Output of a DFT surrogate for known or invented materials (not calculations):

Calculations on amorphous S-Sb-As-Ge (10 at.% Sb, 9 at.% As and 6 at.% Ge, balance S) with ML-r²SCAN+D3 (remark: a learned potential made the glass) yield a ΔE_f of -0.07 eV/atom. Calculations on ZnGeTeS (P2_1) with ML-HSEsol yield a static dielectric constant of 13.8. With ML-r²SCAN+rVV10, we obtain for Fr2Se (Fm-3m) (remark: without LO-TO splitting) a highest optical phonon frequency at Γ of 105 1/cm. With ML-DFT (r2SCAN), we obtain for the (170) surface of Mo2As3 (Cmcm) a workfunction of 4.82 eV. Calculations on the point defect C_S in MgCd2Se2S (Cmc2_1) with ML-r²SCAN+rVV10 with HSE06 band edges (remark: further charges may be stable) yield a (0/−1) CTL above the VBM of 1.30 eV. With ML-DFT (r2SCAN), we obtain for Li in Cu at 450 K a segregation free energy at grain boundaries (ΔF_seg) of -0.26 eV. Calculations on amorphous Te-Si-S (25 at.% Si and 14 at.% S, balance Te) with ML-r²SCAN+D3 (remark: a learned potential made the glass) yield a ΔE_f of -0.07 eV/atom. With ML-r²SCAN+D3, we obtain for amorphous S-Ge-V (30 at.% Ge and 6 at.% V, balance S) (remark: a learned potential made the glass) a ΔE_f of -0.35 eV/atom. With ML-DFT (r2SCAN), we obtain for Li4CrO5 (I4) an effective mass of electrons of 10.4 mₑ. Calculations on Cu-Al glass (17 at.% Al, balance Cu) with ML-DFT (r2SCAN) (remark: a learned potential made the glass) yield a mass density ρ_m of 7.69 g/cm3. Calculations on Sr2TeS (Pmmn) with ML-r²SCAN+rVV10 yield a shear modulus of 27.3 GPa. With ML-DFT (r2SCAN), we obtain for SnNi2Pd (110) (Pnma) a workfunction of 4.65 eV.